Estimated by a model fitted to DFT

{"formula": "zinc-blende GaAs", "sg": "F-43m", "case": "Al_Ga-Ga_As pair", "xc": "ML-HSE06", "binding energy (positive if they attract) (between neutral defects) [eV]": 0.23}